Task: estimate the ML-DD-RSH-CAM result for germanium on the nitrogen site (Ge(N)) in ZnGa3ON3 in P1 (remark: further charges may be stable).
Answer: transition level above valence band (0/-1) 2.2 eV